Ca2YGa2 (Immm) by ML-r2SCAN → maximum plasma energy ħω_p 4.03 eV
As$_{14}$Ba$_{6}$Eu$_{3}$Mo$_{4}$Zn$_{6}$ (P$\bar{3}$m1, no. 164) by ML-r2SCAN → maximum plasma energy ħω_p 1.17 eV
Hf$_{3}$N$_{6}$Nb$_{2}$Y (I$\bar{4}$2m, no. 121) by ML-r2SCAN → maximum plasma energy ħω_p 5.38 eV
Au$_{2}$BaPt (Immm, no. 71) by ML-r2SCAN → maximum plasma energy ħω_p 4.33 eV
B$_{2}$GaIr$_{5}$Zr$_{2}$ (P4/mbm, no. 127) by ML-r2SCAN → maximum plasma energy ħω_p 6.75 eV
BaBi$_{2}$Cu (C2/m, no. 12) by ML-r²SCAN+rVV10 → maximum plasma energy ħω_p 4.98 eV
GePd$_{2}$Ti$_{2}$ (P$\bar{3}$m1, no. 164) by ML-r2SCAN → maximum plasma energy ħω_p 3.29 eV
GeP$_{2}$Rh (I$\bar{4}$2d, no. 122) by ML-r2SCAN → maximum plasma energy ħω_p 3.98 eV
Cu$_{4}$Mg$_{5}$Pd$_{4}$Rh$_{2}$Si (Cm, no. 8) by ML-r2SCAN → maximum plasma energy ħω_p 5.12 eV
Ag$_{2}$BaBiP (P4/nmm, no. 129) by ML-r²SCAN+rVV10 → maximum plasma energy ħω_p 5.33 eV
Ag$_{3}$Ca$_{2}$In$_{2}$Mg$_{2}$Sr$_{2}$ (Pmn2$_{1}$, no. 31) by ML-r2SCAN → maximum plasma energy ħω_p 4.14 eV
diiron boride (Fe$_{2}$B) (C2/m, no. 12) by ML-r2SCAN → maximum plasma energy ħω_p 4.85 eV